Estimated by a model fitted to DFT

crystal & symmetry & case & theory & remark & result \\
\hline
monoclinic hafnia & - & $\mathrm{Sc_{Hf}}$–$\mathrm{Cr_{i}}$ center & surrogate HSE06 & shallow levels aren't counted & transition level above valence band (+3/+2) 1.38 eV \\
silicon carbide (SiC) & P6$_{3}$mc & migration of the $\mathrm{Au_{C}}$–$\mathrm{v_{C}}$ pair, 4H, -1 charge state & estimated r²SCAN & - & migration barrier 4.51 eV \\